Approximate values from a learned model for possibly hypothetical materials (not simulated directly)

LaGaMoO6 [Pna2_1, orthorhombic] by ML-r2SCAN -> constant-volume specific heat (Cv, 298 K) 0.427 J/(g K)
Au2Al2SeS3 [C2, monoclinic] by ML-r2SCAN -> constant-volume specific heat (Cv, 298 K) 0.282 J/(g K)
AuTe2TaSe4 [P-42m, tetragonal] by ML-r2SCAN+rVV10 -> constant-volume specific heat (Cv, 298 K) 0.202 J/(g K)
SrGa2N2 [P63/mmc] by ML-r2SCAN+rVV10 -> constant-volume specific heat (Cv, 298 K) 0.400 J/(g K)
CaSnV2O8 [C2/m, monoclinic] by ML-r2SCAN -> constant-volume specific heat (Cv, 298 K) 0.560 J/(g K)
Zn2AlTaO6 [P2_1/c, monoclinic] by ML-r2SCAN -> constant-volume specific heat (Cv, 298 K) 0.432 J/(g K)
La5Cu3Pt2O10 [Pmn2_1, orthorhombic] by ML-r2SCAN -> constant-volume specific heat (Cv, 298 K) 0.296 J/(g K)
YSe6F2 [P-1, triclinic] by ML-r2SCAN+rVV10 -> constant-volume specific heat (Cv, 298 K) 0.342 J/(g K)